ML estimates for real and hypothetical materials.

- amorphous silicon-antimony-sulfur (15 at.% Si, 16 at.% Sb and 69 at.% S): ML-r2SCAN+D3 (remark: a learned potential made the glass) estimated gap without tail states 2.17 eV
- amorphous Si83Sc17 oxide: ML-r2SCAN meta-GGA (remark: a learned potential made the glass) estimated gap with tail states 4.55 eV
- a-Al15.3La12.4Ta8.8O63.5: ML-HSE06 hybrid DFT (remark: a learned potential made the glass) estimated gap with tail states 5.28 eV
- amorphous Ga28Ge14S58: ML-HSE06 hybrid DFT (remark: a learned potential made the glass) estimated gap without tail states 2.89 eV
- a-Si31.5Al3.1O60.8N4.6: ML-HSE06 hybrid DFT (remark: a learned potential made the glass) estimated gap with tail states 5.51 eV
- a-Si23.9Al6.3Y4.9O64.8: ML-r2SCAN meta-GGA (remark: a learned potential made the glass) estimated gap with tail states 4.75 eV
- amorphous Sc56Si44 oxynitride with 11% N: ML-r2SCAN meta-GGA (remark: a learned potential made the glass) estimated gap with tail states 3.57 eV
- a-Ga35.7Sr5.3O58.9: ML-r2SCAN meta-GGA (remark: a learned potential made the glass) estimated gap with tail states 3.23 eV
- a-Si21.7La13.9O64.3: ML-r2SCAN meta-GGA (remark: a learned potential made the glass) estimated gap with tail states 4.57 eV
- a-Si18.2Al9.3Mg7.1Ti2.6O62.8: ML-HSE06 hybrid DFT (remark: a learned potential made the glass) estimated gap with tail states 4.66 eV
- amorphous gallium-silicon-tellurium-selenium (11 at.% Ga, 13 at.% Si, 39 at.% Te and 37 at.% Se): ML-r2SCAN+D3 (remark: a learned potential made the glass) estimated gap without tail states 1.23 eV
- amorphous gallium-tellurium-selenium (18 at.% Ga, 49 at.% Te and 33 at.% Se): ML-HSE06 hybrid DFT (remark: a learned potential made the glass) estimated gap without tail states 1.36 eV